Machine-learning estimates for possibly hypothetical materials:

amorphous Si60P30Ta10 oxide by ML-r2SCAN meta-GGA (remark: a learned potential made the glass) -> static relative permittivity 4.96
amorphous Al67C33 oxide by ML-r2SCAN meta-GGA (remark: a learned potential made the glass) -> static relative permittivity 7.00
amorphous 71.7Ta2O5·17Nb2O5·11.3GeO2 by ML-r2SCAN meta-GGA (remark: a learned potential made the glass) -> static relative permittivity 19.0
amorphous Hf0.64Ca0.36O0.998N0.428 by ML-r2SCAN meta-GGA (remark: a learned potential made the glass) -> static relative permittivity 18.4
amorphous Y49N42Cl9 (mass density 2.348 g cm⁻³) by ML-r2SCAN meta-GGA (remark: a learned potential made the glass) -> static relative permittivity 17.0
amorphous Ge50Sb25Se15S10 by ML-r2SCAN meta-GGA (remark: a learned potential made the glass) -> static relative permittivity 26.7
amorphous 85.2B2O3·14.8ZnO by ML-r2SCAN meta-GGA (remark: a learned potential made the glass) -> static relative permittivity 4.09
amorphous 45.9ZrO2·28.4SiO2·9.3Ga2O3·16.4GeO2 by ML-r2SCAN meta-GGA (remark: a learned potential made the glass) -> static relative permittivity 11.9
amorphous 59HfO2·21SiO2·20SrO by ML-r2SCAN meta-GGA (remark: a learned potential made the glass) -> static relative permittivity 13.6
amorphous As6Se67S27 by ML-r2SCAN meta-GGA (remark: a learned potential made the glass) -> static relative permittivity 7.08
amorphous Ga31Si69 by ML-r2SCAN meta-GGA (remark: a learned potential made the glass) -> static relative permittivity 16.2
amorphous Si15Sb85 by ML-r2SCAN meta-GGA (remark: a learned potential made the glass) -> static relative permittivity 28.7
amorphous Si0.93Hf0.07O0.8N0.8 by ML-r2SCAN meta-GGA (remark: a learned potential made the glass) -> static relative permittivity 6.98
amorphous Ta0.86Sr0.14O1.242N0.699 by ML-r2SCAN meta-GGA (remark: a learned potential made the glass) -> static relative permittivity 22.2
amorphous 76SiO2·15SrO·9GeO2 by ML-r2SCAN meta-GGA (remark: a learned potential made the glass) -> static relative permittivity 5.61
amorphous La52N27H21 (mass density 2.098 g cm⁻³) by ML-r2SCAN meta-GGA (remark: a learned potential made the glass) -> static relative permittivity 18.9